ML-r2SCAN gives Sc9Ga9Sn6PtRh2 (P-62m) a rms Fermi velocity of 3.8 ×10⁵ m/s.
ML-r2SCAN predicts that Au1 Pt1 Rh1 (Cm, #8) has a rms Fermi velocity of 3.8 ×10⁵ m/s.
ML-r2SCAN predicts that Ag2 Bi1 Sc2 (P4/mbm, #127) has a rms Fermi velocity of 4.7 ×10⁵ m/s.
ML-r2SCAN gives Dy5MgP6 (C2/m) a rms Fermi velocity of 5.1 ×10⁵ m/s.
ML-r2SCAN gives Co2 Mn3 Mo8 V3 (P-6m2, #187) a rms Fermi velocity of 2.7 ×10⁵ m/s.
ML-r2SCAN predicts that SrMo6Al (R-3m) has a rms Fermi velocity of 3.4 ×10⁵ m/s.
ML-r2SCAN gives Al2 Si4 Y3 (C2/m, #12) a rms Fermi velocity of 5.3 ×10⁵ m/s.
ML-r²SCAN+rVV10 gives Ba2 Ni1 Ru1 (R3m, #160) a rms Fermi velocity of 3.1 ×10⁵ m/s.
ML-r2SCAN predicts that C1 Eu1 Pt4 (P6/mmm, #191) has a rms Fermi velocity of 2.4 ×10⁵ m/s.
ML-r2SCAN predicts that Fe1 Ge2 Rh3 (P63/mmc, #194) has a rms Fermi velocity of 4.3 ×10⁵ m/s.
ML-r2SCAN gives Ga2 Ni1 Rh1 (C2/m, #12) a rms Fermi velocity of 5.4 ×10⁵ m/s.
ML-r2SCAN gives Ga2 La1 Pd1 Si1 (I4mm, #107) a rms Fermi velocity of 7.1 ×10⁵ m/s.
ML-r2SCAN predicts that Fe2 Rh8 Ta1 (C2/m, #12) has a rms Fermi velocity of 2.3 ×10⁵ m/s.
ML-r2SCAN predicts that Sr2MgPtO6 (Fm-3m) has a rms Fermi velocity of 2.7 ×10⁵ m/s.
ML-r2SCAN predicts that Mg1 P2 Pd5 Sr1 (P4/mmm, #123) has a rms Fermi velocity of 5.5 ×10⁵ m/s.
ML-r2SCAN gives Ag4 Al18 Ga9 Ti5 (P4/mmm, #123) a rms Fermi velocity of 4.8 ×10⁵ m/s.
ML-r2SCAN gives Mg6Ru2Ga (Immm) a rms Fermi velocity of 3.9 ×10⁵ m/s.
ML-r2SCAN gives Ag3 Nb2 Ni1 Tc2 (R-3m, #166) a rms Fermi velocity of 4.1 ×10⁵ m/s.
ML-r2SCAN gives Au6 Hf2 Ru1 (C2/m, #12) a rms Fermi velocity of 4.9 ×10⁵ m/s.
ML-r2SCAN predicts that Co2 In3 Pt3 Se3 Te2 (P2/m, #10) has a rms Fermi velocity of 3.7 ×10⁵ m/s.
ML-r²SCAN+rVV10 gives Au1 Pd3 Te6 (R3, #146) a rms Fermi velocity of 4.8 ×10⁵ m/s.
ML-r2SCAN predicts that Au8 Ca4 Cu3 Ga4 Sn7 (P-4m2, #115) has a rms Fermi velocity of 7.7 ×10⁵ m/s.
ML-r2SCAN predicts that B4 Co1 Si3 Y4 (Pbam, #55) has a rms Fermi velocity of 3.0 ×10⁵ m/s.
ML-r2SCAN predicts that Au2 Cu4 Hf4 Rh3 Y2 (Fmm2, #42) has a rms Fermi velocity of 3.4 ×10⁵ m/s.